Estimated by a model fitted to DFT

formula; symmetry; case; method; migration barrier [eV]
bixbyite Y₂O₃; Ia3̄; iodine interstitial migration, 3+ charge state; surrogate r2SCAN meta-GGA; 1.74
θ-Al₂O₃; C2/m; tantalum interstitial migration, 2+ charge state; ML-predicted HSE06 hybrid DFT; 1.47
HfO2; Pca21; Lu migration by the vacancy mechanism, polar orthorhombic, on Hf's site, paired with a vacancy of Hf, charge -5; ML-estimated HSE06 hybrid DFT; 2.98
zincblende GaSb; F4̄3m; gallium-vacancy-assisted migration of gallium-site titanium, 2- charge state; ML-predicted r2SCAN meta-GGA; 1.75
ZrO2; P42/nmc; Pd migration by the interstitial mechanism, tetragonal, charge 0; surrogate HSE06 hybrid DFT; 1.05
zincblende ZnTe; F4̄3m; tellurium-vacancy-assisted migration of tellurium-site sulfur, neutral charge state; estimated r2SCAN meta-GGA; 1.92
diamond-cubic C; Fd3̄m; nickel interstitial migration, 2+ charge state; ML-HSE06 hybrid DFT; 1.05
4H-SiC; P6₃mc; tin interstitial migration, 1+ charge state; ML-predicted r2SCAN meta-GGA; 3.1
InGaAs2; P-4m2; Pd migration by the interstitial mechanism, ordered zinc-blende, charge +1; surrogate HSE06 hybrid DFT; 0.3
ZrSiO4; I41/amd; As migration by the interstitial mechanism, zircon-type, charge +5; ML-predicted r2SCAN meta-GGA; 1.38
zincblende ZnS; F4̄3m; zinc-vacancy-assisted migration of zinc-site germanium, neutral charge state; ML-r2SCAN meta-GGA; 1.8
Ga2O3; C2/m; Br migration by the interstitial mechanism, β-phase, charge +3; estimated HSE06 hybrid DFT; 0.78
zincblende BAs; F4̄3m; boron-vacancy-assisted migration of boron-site copper, 1+ charge state; ML-predicted r2SCAN meta-GGA; 3.02
orthorhombic YF₃; Pnma; platinum interstitial migration, 2+ charge state; ML-predicted HSE06 hybrid DFT; 1.9
Cu2O; Pn-3m; Zr migration by the interstitial mechanism, cuprite, charge +2; ML-estimated HSE06 hybrid DFT; 0.75
anatase TiO₂; I4₁/amd; yttrium interstitial migration, 3+ charge state; ML-HSE06 hybrid DFT; 1.34